According to ML-r2SCAN+rVV10, a neutral phosphorus monovacancy in BaMg2P2 (space group P-3m1) (P-rich regime) has a formation enthalpy of 3.97 eV.
At the ML-r2SCAN level, a Fe3Al/a-Al2O3 gate stack, interfacial oxygen 7 nm⁻² (remark: a learned potential made the glass; this method failed a lab check) shows an EWF of 4.77 eV.
According to ML-r2SCAN+rVV10, KSrP3O9 (space group P-1) has a m_h* of 11.1 m_0.
At the ML-r2SCAN level, the Mo impurity in Pd at T = 600 K shows a grain boundary segregation free energy of -0.17 eV.
According to ML-r2SCAN, LuTaNb3Ni2 (space group Pmma) has a B_0 of 153 GPa.
At the ML-r2SCAN level, La2YAg6 (space group P6/mmm) shows a formation enthalpy of -0.26 eV per atom.
At the ML model of a dielectric-dependent hybrid+SOC level, the β-(AlxIn1−x)2O3 (x = 0.75)/β-AlGaO3 heterojunction on a (−201) β-In0.5Ga1.5O3 substrate (remark: this method failed a lab check) shows a conduction band offset of β-AlGaO3 with respect to β-Al1.5In0.5O3 of -0.30 eV.
At the ML-r2SCAN+rVV10 with HSE06 band edges level, ZrN(100)/1L Bi2Se3 (remark: this method failed a lab check) shows an electron injection barrier of -0.89 eV.
According to an ML model of the study of a defect (r2SCAN, against HSE06's band edges), the palladium interstitial in B3 beryllium telluride (remark: further charges may be stable) has an E_form (mid-gap Fermi level, growth conditions favoring the defect) of 2.12 eV.
According to ML-r2SCAN, amorphous Ga37Ta35Ti28 oxide (remark: a learned potential made the glass) has an ε(0) of 16.8.
At the ML-HSE06+SOC level, the ZnxCd1−xSe (x = 0.5625)/In0.5Al0.5As0.9375Sb0.0625 heterojunction on a (001) InP substrate (remark: this method failed a lab check) shows a conduction band offset of In0.5Al0.5As0.9375Sb0.0625 with respect to Zn0.5625Cd0.4375Se of 0.25 eV.
According to ML-r2SCAN+rVV10, Cu10MoRh4 (space group I4/mmm) has a predicted band-gap energy of 0.00 eV.